Surrogate-model predictions

We ran ML-r²SCAN+rVV10 on the HfRu (111)/YOF (011̄2) interface (remark: this method failed a lab check: work of separation) and found that its work of separation is 1.57 J/m².